Surrogate-model predictions

α-Al2O3 (R-3c), Fe_Al-Li_i pair by surrogate HSE06 (remark: shallow levels aren't counted) -> CBM-referenced depth of ε(-1/-2) 0.07 eV
cubic InP (F-43m), complex of an empty In lattice site and the O_i defect at nearest-neighbour separation by ML-HSE06 (remark: shallow levels aren't counted) -> E_C − ε(-2/-3) 0.04 eV
InGaZnO4 (P2/m), one Fe atom in an interstitial position in the first coordination shell of Ga at a site normally held by Zn, an ordered alloy by ML-HSE06 (remark: shallow levels aren't counted) -> transition level below conduction band (+2/+1) 0.71 eV
monoclinic ZrO2, empty O lattice site paired with Na occupying one Zr site at nearest-neighbour distance by estimated HSE06 (remark: shallow levels aren't counted) -> transition level below conduction band (+2/+1) 4.78 eV
tetragonal rutile SnO2, nearest-neighbor pair of an extra, interstitial Fe atom and Te substituting for O by ML-predicted HSE06 (remark: shallow levels aren't counted) -> +4/+3 level below the conduction band minimum 2.31 eV